Surrogate-model predictions

Crystal  Theory  Remark  Work of separation [J/m²]
Fm-3m K2Te(110) on Fm-3m PbF2(110)  ML-predicted r2SCAN+rVV10  -  0.63
PrHg(110) (Pm$\bar{3}$m)/VB$_{2}$(10$\bar{1}$2) (P6/mmm) stack  ML-predicted r2SCAN+rVV10  -  2.65
HfSi(210) (Pnma)/Cd$_{2}$GeAs$_{4}$(001) (Pnma) stack  ML-predicted r2SCAN+rVV10  this method failed a lab check: work of separation  1.29
Nb$_{3}$Ge(110) (Pm$\bar{3}$n)/KBiS$_{2}$(10$\bar{1}$4) (R$\bar{3}$m) stack  ML-predicted r2SCAN+rVV10  this method failed a lab check: work of separation  2.6